Task: estimate the ML-DFT (r2SCAN) result for a-SiO₂/TiO_x/a-HfO₂ (3.6×10¹⁴ Ti atoms/cm² in the interlayer) (remark: a learned potential made the glass; this method failed a lab check; the HfO2 is largely crystalline).
Answer: ΔVt -0.090 V

Q: What does ML-DFT (r2SCAN) give for amorphous SiO2/HfO2 with an oxide layer of 50% Po and 50% Y (remark: a learned potential made the glass; this method failed a lab check; the HfO2 is largely crystalline)?
A: The ΔVt is -0.736 V.

Task: estimate the ML-DFT (r2SCAN) result for amorphous SiO₂/HfO₂ with a mixed-oxide dipole layer (75% Cs, 25% V) (remark: a learned potential made the glass; this method failed a lab check; the HfO2 is largely crystalline).
Answer: ΔVt -1.718 V

Q: What does ML-DFT (r2SCAN) give for amorphous SiO2/HfO2 with an oxide layer of Nb, at 10.9×10¹⁴ cations/cm² (remark: a learned potential made the glass; this method failed a lab check; the HfO2 is largely crystalline)?
A: The ΔVt is -0.238 V.

Q: What does ML-DFT (r2SCAN) give for amorphous SiO2/HfO2 with an oxide layer of Sr, at 10.9×10¹⁴ cations/cm² (remark: a learned potential made the glass; this method failed a lab check; the HfO2 is largely crystalline)?
A: The ΔVt is -1.148 V.

Q: What does ML-DFT (r2SCAN) give for amorphous SiO₂/HfO₂ with a mixed-oxide dipole layer (75% Th, 25% Zr) (remark: a learned potential made the glass; this method failed a lab check; the HfO2 is largely crystalline)?
A: The ΔVt is -0.334 V.

Task: estimate the ML-DFT (r2SCAN) result for amorphous SiO2/HfO2 with an oxide layer of 50% Ag and 50% V (remark: a learned potential made the glass; this method failed a lab check; the HfO2 is largely crystalline).
Answer: ΔVt -0.616 V

Q: What does ML-DFT (r2SCAN) give for amorphous SiO₂/HfO₂ with a mixed-oxide dipole layer (50% C, 50% V, 10.9×10¹⁴ cations/cm²) (remark: a learned potential made the glass; this method failed a lab check; the HfO2 is largely crystalline)?
A: The ΔVt is -0.357 V.

Q: What does ML-DFT (r2SCAN) give for amorphous SiO₂/HfO₂ with a mixed-oxide dipole layer (50% Gd, 50% Yb) (remark: a learned potential made the glass; this method failed a lab check; the HfO2 is largely crystalline)?
A: The ΔVt is -0.374 V.

Q: What does ML-DFT (r2SCAN) give for a-SiO₂/TbO_x/a-HfO₂ (10.9×10¹⁴ Tb atoms/cm² in the interlayer) (remark: a learned potential made the glass; this method failed a lab check; the HfO2 is largely crystalline)?
A: The ΔVt is -0.410 V.

Q: What does ML-DFT (r2SCAN) give for amorphous SiO₂/HfO₂ with a mixed-oxide dipole layer (50% Mo, 50% Ta) (remark: a learned potential made the glass; this method failed a lab check; the HfO2 is largely crystalline)?
A: The ΔVt is -0.286 V.

Q: What does ML-DFT (r2SCAN) give for amorphous SiO₂/HfO₂ with a mixed-oxide dipole layer (75% Po, 25% Nb) (remark: a learned potential made the glass; this method failed a lab check; the HfO2 is largely crystalline)?
A: The ΔVt is -0.855 V.

Q: What does ML-DFT (r2SCAN) give for amorphous SiO₂/HfO₂ with a mixed-oxide dipole layer (75% V, 25% Mo) (remark: a learned potential made the glass; this method failed a lab check; the HfO2 is largely crystalline)?
A: The ΔVt is -0.239 V.

Task: estimate the ML-DFT (r2SCAN) result for amorphous SiO₂/HfO₂ with a mixed-oxide dipole layer (75% Ti, 25% Ga) (remark: a learned potential made the glass; this method failed a lab check; the HfO2 is largely crystalline).
Answer: ΔVt -0.010 V

Q: What does ML-DFT (r2SCAN) give for amorphous SiO₂/HfO₂ with a mixed-oxide dipole layer (50% Bi, 50% La) (remark: a learned potential made the glass; this method failed a lab check; the HfO2 is largely crystalline)?
A: The ΔVt is -0.713 V.

Q: What does ML-DFT (r2SCAN) give for amorphous SiO₂/HfO₂ with a mixed-oxide dipole layer (75% Ho, 25% Ta) (remark: a learned potential made the glass; this method failed a lab check; the HfO2 is largely crystalline)?
A: The ΔVt is -0.235 V.

Task: estimate the ML-DFT (r2SCAN) result for amorphous SiO₂/HfO₂ with a mixed-oxide dipole layer (50% Eu, 50% Lu, 10.9×10¹⁴ cations/cm²) (remark: a learned potential made the glass; this method failed a lab check; the HfO2 is largely crystalline).
Answer: ΔVt -0.353 V

Q: What does ML-DFT (r2SCAN) give for amorphous SiO₂/HfO₂ with a mixed-oxide dipole layer (75% Sm, 25% Sr) (remark: a learned potential made the glass; this method failed a lab check; the HfO2 is largely crystalline)?
A: The ΔVt is -0.714 V.

Q: What does ML-DFT (r2SCAN) give for amorphous SiO2/HfO2 with an oxide layer of 75% Mo and 25% Sm (remark: a learned potential made the glass; this method failed a lab check; the HfO2 is largely crystalline)?
A: The ΔVt is -0.301 V.

Q: What does ML-DFT (r2SCAN) give for amorphous SiO₂/HfO₂ with a mixed-oxide dipole layer (50% Sc, 50% Rb) (remark: a learned potential made the glass; this method failed a lab check; the HfO2 is largely crystalline)?
A: The ΔVt is -1.118 V.

Task: estimate the ML-DFT (r2SCAN) result for amorphous SiO₂/HfO₂ with a mixed-oxide dipole layer (75% Pr, 25% Mo) (remark: a learned potential made the glass; this method failed a lab check; the HfO2 is largely crystalline).
Answer: ΔVt -0.475 V

Q: What does ML-DFT (r2SCAN) give for amorphous SiO2/HfO2 with an oxide layer of 75% Sc and 25% Ra (remark: a learned potential made the glass; this method failed a lab check; the HfO2 is largely crystalline)?
A: The ΔVt is -0.479 V.

Q: What does ML-DFT (r2SCAN) give for amorphous SiO₂/HfO₂ with a mixed-oxide dipole layer (50% Ba, 50% Po) (remark: a learned potential made the glass; this method failed a lab check; the HfO2 is largely crystalline)?
A: The ΔVt is -1.226 V.

Q: What does ML-DFT (r2SCAN) give for amorphous SiO2/HfO2 with an oxide layer of 75% La and 25% Ta (remark: a learned potential made the glass; this method failed a lab check; the HfO2 is largely crystalline)?
A: The ΔVt is -0.501 V.

Q: What does ML-DFT (r2SCAN) give for amorphous SiO₂/HfO₂ with a mixed-oxide dipole layer (50% Tl, 50% Ta) (remark: a learned potential made the glass; this method failed a lab check; the HfO2 is largely crystalline)?
A: The ΔVt is -0.672 V.

Q: What does ML-DFT (r2SCAN) give for amorphous SiO₂/HfO₂ with a mixed-oxide dipole layer (50% Dy, 50% Y, 3.6×10¹⁴ cations/cm²) (remark: a learned potential made the glass; this method failed a lab check; the HfO2 is largely crystalline)?
A: The ΔVt is -0.390 V.

Q: What does ML-DFT (r2SCAN) give for amorphous SiO2/HfO2 with an oxide layer of 50% Ga and 50% Lu (remark: a learned potential made the glass; this method failed a lab check; the HfO2 is largely crystalline)?
A: The ΔVt is -0.078 V.

Task: estimate the ML-DFT (r2SCAN) result for amorphous SiO₂/HfO₂ with a mixed-oxide dipole layer (75% Zr, 25% Sm) (remark: a learned potential made the glass; this method failed a lab check; the HfO2 is largely crystalline).
Answer: ΔVt -0.192 V

Q: What does ML-DFT (r2SCAN) give for amorphous SiO2/HfO2 with an oxide layer of 50% La and 50% Ra (remark: a learned potential made the glass; this method failed a lab check; the HfO2 is largely crystalline)?
A: The ΔVt is -0.917 V.

Task: estimate the ML-DFT (r2SCAN) result for amorphous SiO2/HfO2 with an oxide layer of 50% Eu and 50% Ho (remark: a learned potential made the glass; this method failed a lab check; the HfO2 is largely crystalline).
Answer: ΔVt -0.395 V

Q: What does ML-DFT (r2SCAN) give for amorphous SiO₂/HfO₂ with a mixed-oxide dipole layer (50% Al, 50% Ti) (remark: a learned potential made the glass; this method failed a lab check; the HfO2 is largely crystalline)?
A: The ΔVt is 0.081 V.

Task: estimate the ML-DFT (r2SCAN) result for amorphous SiO2/HfO2 with an oxide layer of 75% Pm and 25% Th (remark: a learned potential made the glass; this method failed a lab check; the HfO2 is largely crystalline).
Answer: ΔVt -0.496 V